Neural-network predictions for possibly hypothetical materials

When Ta$_4$Rh$_2$N in Fd$\bar{3}$m, cubic is calculated with ML-r²SCAN, the bulk elastic modulus is 274 GPa.
We ran ML-r²SCAN on FrAg$_5$B$_2$I$_{12}$F$_4$ in P$\bar{1}$, triclinic and found that its bulk elastic modulus is 10 GPa.
When SrIrSn2Ge in P1 is calculated with ML-r²SCAN, the bulk elastic modulus is 75 GPa.
We ran ML-r2SCAN+rVV10 on GaAsS4 in P2/m and found that its bulk elastic modulus is 42 GPa.
When TlPb$_3$Ni$_2$GaSiO$_8$ in P$\bar{1}$, triclinic is calculated with ML-r2SCAN+U, the bulk elastic modulus is 37 GPa.
When BaSi2B2O8 in Pnma is calculated with ML-r²SCAN, the bulk elastic modulus is 94 GPa.
When SrZn$_{15}$SiS$_{17}$ in P1, triclinic is calculated with ML-r²SCAN, the bulk elastic modulus is 66 GPa.
When Rb$_2$RuAs$_2$ in Ibam, orthorhombic is calculated with ML-r²SCAN, the bulk elastic modulus is 23 GPa.
We ran ML-r²SCAN on Mn$_2$FeOsMg$_2$ in P4mm, tetragonal and found that its bulk elastic modulus is 88 GPa.
When Ca$_2$La$_6$Si$_{15}$Ni$_8$Sn$_3$Ir$_3$ in P4/mmm, tetragonal is calculated with ML-r²SCAN, the bulk elastic modulus is 110 GPa.
When Co$_6$Ge$_3$As$_6$Se$_2$O in Imm2, orthorhombic is calculated with ML-r²SCAN, the bulk elastic modulus is 105 GPa.
When Mg$_5$VCl$_{12}$ in C2/m, monoclinic is calculated with ML-r²SCAN, the bulk elastic modulus is 18 GPa.